Surrogate-model predictions

1. monoclinic ZrO2, Al_Zr substitutional defect immediately neighbouring Na on the Zr sublattice: ML-predicted HSE06 binding energy for E_F pinned at the host's own trapped hole's level 0.36 eV
2. cubic Sc2O3 [Ia-3], complex of a magnesium atom occupying a scandium site and tantalum in place of one scandium atom: ML-HSE06 binding energy (positive if they attract) (Mg_Sc(-1) + Ta_Sc(0) → Mg_Sc–Ta_Sc(-1)) 0.11 eV
3. cuprite Cu2O, nearest-neighbor pair of the Cu vacancy and substitutional Ca on the Cu sublattice: ML-estimated HSE06 stabilization energy of the pair in Ca_Cu(+1) + v_Cu(-1) → Ca_Cu–v_Cu(0) 1.33 eV
4. ferroelectric orthorhombic HfO2, substitutional Y on the Hf sublattice next to a Cr interstitial: ML-predicted HSE06 (remark: shallow levels aren't counted) energy of the +3/+2 transition above the valence band top 1.4 eV
5. zinc-blende Si0.5Ge0.5 [#216], defect pair of a vanadium interstitial and a Pd substitutional on Ge, an ordered alloy: ML-estimated HSE06 hybrid DFT (remark: shallow levels aren't counted) trap level E_t − E_v (−/0) 0.86 eV
6. rhombohedral LaAlO3, In(i) in charge state +3: estimated r2SCAN migration barrier 1.27 eV
7. zinc-blende InP, Re replacing an In atom paired with Si in place of one In atom: surrogate HSE06 equilibrium binding energy at the conduction band's bottom 0 eV
8. BAs [F-43m], Pt_int^0, zinc-blende: estimated HSE06 hopping barrier for long-range diffusion 1.23 eV
9. alpha-Al2O3 [R-3c], nearest-neighbour pair of substitutional C on the Al site and Li substituting for Al: estimated HSE06 stabilization energy of the pair in C_Al(+2) + Li_Al(+1) → C_Al–Li_Al(+3) 0.92 eV
10. cubic Y2O3 [Ia-3], complex of Sb substituting for Y and interstitial Cl: ML-estimated HSE06 binding energy (positive if they attract) (Sb_Y(+2) + Cl_i(+1) → Sb_Y–Cl_i(+3)) -0.29 eV
11. InGaZnO4 [P2/m], single Be atom replacing Zn next to Mn occupying one Zn site, an ordered alloy: ML-estimated HSE06 (remark: shallow levels aren't counted) ε(+3/+2) − E_V 0.05 eV
12. bixbyite In2O3, carbon replacing an indium atom paired with a Sr_In substitution: ML-HSE06 (remark: shallow levels aren't counted) thermodynamic charge transition level (+2/+1) from the valence band 0.27 eV